ML estimates for real and hypothetical materials.

With ML-DFT (r2SCAN), we obtain for Tl2Ru2O7 (Fd-3m, no. 227) a mean sound speed of 3.4 km s⁻¹.